TiSn7S16 in Immm, orthorhombic, S vacancy (v_S) diffusion, ion charge: -2, path: the easiest by ML-r2SCAN on a learned potential's paths → activation barrier for hopping 1.15 eV
Y2B3 in Cmcm, orthorhombic, B vacancy (v_B) diffusion, path: the easiest by ML-r2SCAN on a learned potential's paths → activation barrier for hopping 1.93 eV